Approximate values from a learned model (not first-principles results):

[ML-r²SCAN] Zr7Mg2Y2As14O54 (Cc), at 300 K: lattice thermal conductivity κ_pure of isotopically pure material = 1.0 W/m-K
[ML-r²SCAN] GaZn2Be2Si2AsN8 (P-1), temperature: 300: direction-averaged phonon thermal conductivity of the isotopically pure crystal at 300 K from the Boltzmann transport equation with r2SCAN = 43 W/m-K
[ML-r²SCAN] Lu2Ca2TeP2O9 (Pnma), at 300 K: lattice thermal conductivity κ_pure of isotopically pure material = 1.6 W/m-K
[ML-r²SCAN] BaMg2P2 (P-3m1), at 300 K: lattice thermal conductivity κ_pure of isotopically pure material = 7 W/m-K
[ML-r²SCAN+rVV10] BeCdS2 (Pna21): direction-averaged phonon thermal conductivity of the isotopically pure crystal at 300 K from the Boltzmann transport equation with r2SCAN = 8 W/m-K
[ML-r²SCAN+rVV10] Ca2SCl2 (P-3m1): direction-averaged phonon thermal conductivity of the isotopically pure crystal at 300 K from the Boltzmann transport equation with r2SCAN = 5 W/m-K
[ML-r²SCAN+U] Na2Mn3F8 (R-3m), at 300 K: lattice thermal conductivity κ_pure of isotopically pure material = 2.8 W/m-K
[ML-r²SCAN] Ba4SiO6 (C222), temperature: 300: direction-averaged phonon thermal conductivity of the isotopically pure crystal at 300 K from the Boltzmann transport equation with r2SCAN = 1.2 W/m-K
[ML-r²SCAN] ScGaAl2O6 (R-3): direction-averaged phonon thermal conductivity of the isotopically pure crystal at 300 K from the Boltzmann transport equation with r2SCAN = 14 W/m-K
[ML-r²SCAN] Ag5In2Y3Sr5S15 (P2): direction-averaged phonon thermal conductivity of the isotopically pure crystal at 300 K from the Boltzmann transport equation with r2SCAN = 0.7 W/m-K
[ML-r²SCAN] RhSiTe (P21/c), at 300 K: lattice thermal conductivity κ_pure of isotopically pure material = 21 W/m-K
[ML-r²SCAN] copper vanadium hydride (Cu3VH4) (P-43m), at 300 K: lattice thermal conductivity κ_pure of isotopically pure material = 6 W/m-K
[ML-r²SCAN] ordered Si0.5Ge0.5Ag8S6 (Cmcm), at 300 K: lattice thermal conductivity κ_pure of isotopically pure material = 0.30 W/m-K
[ML-r²SCAN+rVV10] Ge3S5 (P21): direction-averaged phonon thermal conductivity of the isotopically pure crystal at 300 K from the Boltzmann transport equation with r2SCAN = 1.8 W/m-K
[ML-r²SCAN+rVV10] ordered SnS0.5Se0.5 (P21/c), temperature: 300: direction-averaged phonon thermal conductivity of the isotopically pure crystal at 300 K from the Boltzmann transport equation with r2SCAN = 1.6 W/m-K
[ML-r²SCAN+rVV10] Ca3Sr2KCsAs4 (R32): direction-averaged phonon thermal conductivity of the isotopically pure crystal at 300 K from the Boltzmann transport equation with r2SCAN = 1.1 W/m-K
[ML-r²SCAN] ZnSiN2 (Pna21), temperature: 300: direction-averaged phonon thermal conductivity of the isotopically pure crystal at 300 K from the Boltzmann transport equation with r2SCAN = 58 W/m-K
[ML-r²SCAN] K2NiH5 (P4/mmm), at 300 K: lattice thermal conductivity κ_pure of isotopically pure material = 4 W/m-K
[ML-r²SCAN] MnZnSb4Se8 (F-43m), at 300 K: lattice thermal conductivity κ_pure of isotopically pure material = 1.2 W/m-K
[ML-r²SCAN] LiNaKPS4 (I-4): direction-averaged phonon thermal conductivity of the isotopically pure crystal at 300 K from the Boltzmann transport equation with r2SCAN = 1.0 W/m-K
[ML-r²SCAN+rVV10] SrAg2TeSe (P3m1), at 300 K: lattice thermal conductivity κ_pure of isotopically pure material = 0.5 W/m-K
[ML-r²SCAN] magnesium scandium tantalum oxide (Mg2ScTaO6) (Cm), at 300 K: lattice thermal conductivity κ_pure of isotopically pure material = 7 W/m-K
[ML-r²SCAN] ordered NaInBiSb2.5As0.5 (P21/m), temperature: 300: direction-averaged phonon thermal conductivity of the isotopically pure crystal at 300 K from the Boltzmann transport equation with r2SCAN = 0.7 W/m-K
[ML-r²SCAN+U] sodium manganese ruthenium oxide (NaMnRuO6) (P312), at 300 K: lattice thermal conductivity κ_pure of isotopically pure material = 5 W/m-K
[ML-r²SCAN+rVV10] SN (F-43m): direction-averaged phonon thermal conductivity of the isotopically pure crystal at 300 K from the Boltzmann transport equation with r2SCAN = 12 W/m-K
[ML-r²SCAN] Ba6CaThB6O18 (R-3), temperature: 300: direction-averaged phonon thermal conductivity of the isotopically pure crystal at 300 K from the Boltzmann transport equation with r2SCAN = 1.1 W/m-K
[ML-r²SCAN] RbSbB2O6 (Cc), at 300 K: lattice thermal conductivity κ_pure of isotopically pure material = 1.8 W/m-K
[ML-r²SCAN+rVV10] LiSrCaAlSbSe2 (R-3m), at 300 K: lattice thermal conductivity κ_pure of isotopically pure material = 5 W/m-K
[ML-r²SCAN+rVV10] strontium calcium nitride (Sr4CaN4) (P-1): direction-averaged phonon thermal conductivity of the isotopically pure crystal at 300 K from the Boltzmann transport equation with r2SCAN = 2.4 W/m-K
[ML-r²SCAN] indium antimonate (I41md), at 300 K: lattice thermal conductivity κ_pure of isotopically pure material = 19 W/m-K
[ML-r²SCAN] Al3Se2S2 (P63/mmc), at 300 K: lattice thermal conductivity κ_pure of isotopically pure material = 7 W/m-K
[ML-r²SCAN] NaGaSi2O6 (C2/c), at 300 K: lattice thermal conductivity κ_pure of isotopically pure material = 7 W/m-K